Estimates from a network trained on simulations for possibly hypothetical materials

We ran ML-r2SCAN meta-GGA on a-Se$_{0.63}$Bi$_{0.26}$As$_{0.11}$ (remark: a learned potential made the glass) and found that its static dielectric constant is 22.

When a neutral nickel vacancy defect ($\mathrm{Vac_{Ni}}$) in CuNiBa$_{2}$P$_{2}$ [P$\bar{6}$m2] (under nickel-rich conditions) is calculated with ML-r2SCAN meta-GGA, the E$_{f}$ is 0.4 eV.

We ran ML-r2SCAN+rVV10 with HSE06 band edges on F$\bar{4}$3m GaP(100) with a P6$_{3}$/mmc Pm(0001) overlayer, coincidence cell 2 (remark: this method failed a lab check; 4f levels left out) and found that its barrier height Φ$_{Bn}$ is 1.3 eV.

We ran ML-r2SCAN+rVV10 on CuC$_{6}$H$_{2}$O$_{4}$N$_{2}$·2H$_{2}$O [P$\bar{1}$] (remark: without LO-TO splitting) and found that its highest phonon wavenumber at q = 0 (without LO–TO splitting) is 3532 cm⁻¹.

When Mo$_{2}$GaCsO$_{8}$ [P$\bar{3}$m1] is calculated with ML-r2SCAN meta-GGA, the estimated energy band gap is 4.5 eV.

We ran ML-r2SCAN+U on MnKPO$_{3}$F$_{3}$ [C222$_{1}$] and found that its enthalpy of formation is -2.7 eV per atom.

We ran ML-r2SCAN meta-GGA on AuPt$_{2}$Ni$_{3}$ [P4/mmm] and found that its enthalpy of formation is 0.0 eV per atom.

We ran ML-r2SCAN+rVV10 on amorphous As19Ge3Te78 (remark: a learned potential made the glass) and found that its density ρ is 5.5 g/cm³.

When In$_{5}$Tl$_{4}$KTe$_{10}$ [I4/mcm] is calculated with ML-r2SCAN+rVV10, the estimated energy band gap is 1.0 eV.

We ran ML-r2SCAN meta-GGA on a neutral La vacancy in La6Mg23Rh [Fm-3m] (La-rich) and found that its E$_{f}$ is 2.6 eV.

When P4/nmm SnO(001) on R3c BaB$_{2}$O$_{4}$(11$\bar{2}$0) is calculated with ML-r2SCAN+rVV10 with HSE06 band edges, the VBO (SnO relative to BaB$_{2}$O$_{4}$) is 3.4 eV.

When Re$_{2}$Mo$_{4}$PbO$_{2}$S$_{6}$ [P$\bar{1}$] is calculated with ML-HSE06 hybrid DFT, the estimated energy band gap is 1.6 eV.